Source of all values: a machine-learned model estimating the named method's output, not calculations or measurements. Some random noise has been added.

For reference, the estimated DFT-HSE06 binding energy (positive if they attract) (between neutral defects) for Li on Si's site next to P on Si's site in zinc-blende SiGe (F-43m, an ordered alloy) is 1.6 eV.
Estimated DFT-HSE06 | Na at an interstitial site attached to a vacant site bordered by one Be in substitutional positions in diamond-cubic germanium (Fd3̄m) | sequential binding energy (energy with which the preformed neutral cluster holds one further neutral interstitial) | 2.3 eV
The table lists the estimated DFT-HSE06 pairing energy for neutral defects (> 0 is attractive) for the Pd_i-Zr_i complex in α-Ge as 1.3 eV.
Result for the dopant-decorated vacancy GeS3V in diamond cubic Si (Fd-3m), estimated DFT-HSE06 level, total neutral-cluster binding energy: 8.7 eV.
The value we adopt for the estimated DFT-HSE06 binding energy (positive if they attract) (between neutral defects) of Sb on Si's site next to vanadium on Si's site in diamond cubic Si (Fd-3m) is about 1.2 eV.
The estimated DFT-HSE06 value of the cumulative binding energy for the dopant-decorated vacancy MgP2V in diamond cubic Si (Fd3̄m) (remark: all defects neutral) is 6.41 eV.
For the complex formed when an extra Nb atom between lattice sites joins a complex of one vacancy and three Mg on adjoining lattice sites in diamond cubic Si (Fd-3m), the sequential binding energy (energy with which the preformed neutral cluster holds one further neutral interstitial) expected from estimated DFT-HSE06 is 1.8 eV.
The estimated DFT-HSE06 value of the E_bind (neutral pair from neutral constituents, positive means attraction) for interstitial boron next to a ruthenium-for-germanium substitution in zinc-blende SiGe (modeled as an ordered alloy) is about 2.33 eV.
For a vacancy whose nearest neighbours include three Sn in diamond-cubic Ge (Fd-3m), the total binding energy (energy released on assembling the neutral cluster from isolated neutral defects) expected from estimated DFT-HSE06 is 2.0 eV.
If you need the interstitial trapping energy (energy before capture minus energy after, neutral charge states throughout) for the defect in Si made by adding the W interstitial to a vacancy decorated with two N on adjacent substitutional sites, estimated DFT-HSE06 gives 1.9 eV.
We consider the As_Ge–Ru_Ge center in diamond-cubic germanium (Fd-3m), for which the estimated DFT-HSE06 binding energy (positive if they attract) (between neutral defects) is 1.3 eV.
Using estimated DFT-HSE06, we find that the total complex binding energy (summed formation energies of the neutral constituents minus that of the neutral cluster) for a vacancy whose nearest neighbours include three Se in diamond-cubic Ge (Fd-3m) is 6.6 eV.
The estimated DFT-HSE06 result for the binding energy (positive if they attract) (between neutral defects) of the complex formed by substitutional sulfur on the silicon site and substitutional carbon on the germanium site (S_Si–C_Ge) in zinc-blende Si₀.₅Ge₀.₅ (long-range-ordered alloy) is 0.7 eV.
In this work, the binding energy for neutral pair from neutral constituents (energy released on pairing) for chlorine at a substitutional site adjacent to gold at an interstitial site in silicon at the estimated DFT-HSE06 level is about 2.66 eV.
Turning to the complex formed when Pd at an interstitial site joins a complex of one vacancy and two Bi on adjoining lattice sites in diamond cubic Si (No. 227) (remark: all defects neutral), the estimated DFT-HSE06 interstitial-to-cluster binding energy amounts to 2.3 eV.
In the estimated DFT-HSE06 description of elemental silicon-I containing Cu at an interstitial site attached to a complex of one vacancy and two Ge on adjoining lattice sites, the interstitial binding energy (relative to the existing neutral cluster and a distant neutral interstitial, positive if bound) is 3.74 eV.
The estimated DFT-HSE06 functional places the binding energy (positive if they attract) (between neutral defects) for a nearest-neighbor Y_Si–B_Si pair in silicon (Si) at 1.2 eV.
